README: all listed values are machine-learned estimates of what the stated method would give and should not be cited as calculations or measurements. Some random noise has been added.

Our ML-HSE estimate of the binding energy of the complex (positive = bound) for neutral pair from neutral constituents for the vacancy-Pd pair (V<sub>Si</sub>–Pd<sub>Si</sub>) in zinc-blende SiGe (F-43m, cubic, an ordered alloy) is 2.3 eV.
Modelling the In(101)/ζ-Fe2N-type Mo₂C(111) boundary decorated with phosphorus at a dose of 7.1e14 cm^-2 (remark: not checked against measurements) with ML-r²SCAN, one finds that the film-substrate work of separation (including relaxation, with the impurity remaining on the surface where it is more stable) is 1.01 J/m2.
The ML-HSE data give the association energy (isolated defects minus complex) for neutral defects for a W–Sr defect pair (W_Si–Sr_Ge) in zinc blende SiGe (ordered alloy) as about 2.48 eV.
Next is amorphous Dy₀.₆Hf₀.₄O₁.₇ on SiGe₃(001) with interstitial hydrogen at the interface (remark: an idealized interface; a learned potential made the glass), where ML-r²SCAN puts the minimum segregation energy (interface minus semiconductor interior, at the most favourable site) at -2.5 eV.
The ML-r²SCAN prediction for the relaxed film-substrate work of separation of Cu(111)/Al₂O₃(11-20) (corundum type) with 3.7e14 atoms/cm² of oxygen between film and substrate (remark: not checked against measurements) is 1.45 J/m2.
Turning to the Pd_i defect bound to a vacant site bordered by one As in substitutional positions in diamond-cubic Ge (Fd-3m, no. 227), the ML-HSE neutral-interstitial binding energy amounts to 3.1 eV.
Result for a pair made of substitutional chlorine on the oxygen site and interstitial zinc (Cl_O–Znᵢ) in rutile GeO₂ (P4₂/mnm, No. 136), ML-HSE level, binding energy (positive if they attract) (between neutral defects): -0.6 eV.
The segregation energy (energy change on moving the dopant from inside the semiconductor to its most stable interface site) obtained with ML-r²SCAN for a single ruthenium interstitial at the interface that Si(001) forms with Ta₂Ni (relaxed from COD 1524530) (remark: an idealized interface) is about -2.4 eV.
Note on the Ru(0001)/andalusite-type Al₂SiO₅(001) junction incorporating 13.1 atoms of titanium per square nanometre (remark: not checked against measurements): relaxed interfacial work of separation with ML-r²SCAN is 1.9 J/m2.
Modelling a nearest-neighbor V_Zn–Be_Zn pair in ZnSe with ML-HSE, one finds that the pairing energy for neutral defects (positive = bound) is 0.46 eV.
For a defect pair of an interstitial Ti atom and an interstitial Cr atom (Ti_i–Cr_i) in α-Ge, the complex binding energy (> 0 is attractive) for neutral pair from neutral constituents at the ML-HSE level of theory is about 1.78 eV.
The ML-HSE prediction for the association energy (energy released on pairing, with all species neutral) of an extra tungsten atom on the monolayer as a nearest neighbour of an adsorbed aluminum atom in 1L WSe₂ is 0.57 eV.
Estimated best-site segregation energy for a substitutional gallium atom sitting between the amorphous SnO₂ film and the Si(001) surface (remark: an idealized interface; a learned potential made the glass) (ML-r²SCAN): 0.35 eV.
ML-r²SCAN predicts the relaxed interfacial work of separation for the Mo(110)/TaN(11-20) (ε-TaN type) stack with chlorine at a dose of 8.9e14 cm^-2 between the layers (remark: not checked against measurements) to be 0.1 J/m2.
When CuZn(110)/K2NiF4-type Sr₂TiO₄(001) with an amount of oxygen equivalent to 0.62 ML between film and substrate (remark: this method failed a lab check: a work of adhesion's change between two substrates) is treated with ML-r2SCAN+rVV10, the relaxed separation energy per unit area is 1.15 J/m2.
The ML-r²SCAN value of the interfacial work of separation (both surfaces relaxed, impurity retained by the one that binds it more strongly) for a film of RuAl(110) on rhombohedral MoB2-type MoB₂(10-14) with magnesium impurities at 5.3e14 cm⁻² at the interface (remark: not checked against measurements) is 1.78 J/m2.
For a system consisting of an interface holding zirconium at a dose of 6.6e14 cm^-2 between Pd(111) and anti-CdI2-type Ta₂C(01-12) (remark: this method has passed no lab check, and failed one on pairs that react), the ML-r2SCAN+rVV10 work of adhesion (energy per area to part the interface into relaxed surfaces, leaving the impurity where the energy is lower) is 3.8 J/m2.
For reference, the ML-r²SCAN segregation energy (final minus initial energy as the dopant leaves the semiconductor interior for the best interface site) for one platinum atom in an interstitial position at the interface that Ge(110) forms with Ti₅Si₃ (remark: an idealized interface) is about -2.6 eV.
